Estimates, from a fitted model

For each compound: ML-estimated elastic stiffness c_44 [GPa]; ML-estimated Young modulus [GPa]; ML-estimated bulk modulus [GPa]; ML-estimated enthalpy of formation from the elements [eV/atom]
Cd2Sn: 16.2 43 46 -0.01
Nb4.5Ti0.5Al4: 88 230 160 -0.41
Ti0.9V0.1: 47.4 100 110 -0.01
LiFeSiO4: 61 150 120 -2.50
CsZnF3: 22.3 58 43 -2.86
Zr5P3: 62 190 140 -1.34
BaTi0.96Mn0.04O3 (Pm-3m, no. 221): 105 250 150 -3.41
Li3In3Cu2Sn4: 33.6 70 52 -0.23
CsCa0.5Sr0.5F3 (Pm-3m, no. 221): 20.6 62 45 -3.72
FePdNi: 94 180 180 -0.12
MnSn: 42.6 110 62 -0.09
KAgSO4: 10.9 37 42 -1.59
Sb0.7As0.3: 37.1 64 42 -0.03
Al1.4Co0.6: 90 220 140 -0.42
Al8ErFe4 (I4/mmm, no. 139): 65 200 120 -0.39
W3BiOF19: 11.4 27 18 -2.57
NdMn5Rh: 59 120 90 -0.21
LaSbO4 (I41/amd): 55 120 110 -2.64
EuTa2: 25.8 90 90 0.05
CeMg2.7In0.3: 30.1 59 43 -0.20
RhAsO4: 84 160 130 -1.19
ordered Cs0.5K0.5Br: 4.49 18 14 -2.07
LiRhW2: 86 230 220 -0.05
ordered K1.5Li0.5MoO4: 15.2 35 29 -2.23